The material of interest, LiSr2ReN4, has an ML-estimated bulk modulus K of 70 GPa.

The material of interest, Ti₄Se₉, has an ML-estimated bulk modulus K of 42.1 GPa.

The material of interest, Hg₀.₄Zn₀.₆I₂ (#225), has an ML-estimated bulk modulus K of 13.3 GPa.

The material of interest, V2.7Ti0.3Ge, has an ML-estimated bulk modulus K of 174 GPa.

The material of interest, Ce₃N₄, has an ML-estimated bulk modulus K of 127 GPa.

The material of interest, Y₀.₉₉₂La₀.₀₀₈As₀.₉₉P₀.₀₁O₄, has an ML-estimated bulk modulus K of 147 GPa.

The material of interest, Mn₃Ga₂Si₃O₁₂, has an ML-estimated bulk modulus K of 155 GPa.

The material of interest, YTlS2, has an ML-estimated bulk modulus K of 47.0 GPa.

The material of interest, RbSrPO₄, has an ML-estimated bulk modulus K of 56 GPa.

The material of interest, CdSb2S4, has an ML-estimated bulk modulus K of 26.1 GPa.

The material of interest, Mn₃Cr₉MoS₃₂, has an ML-estimated bulk modulus K of 27.9 GPa.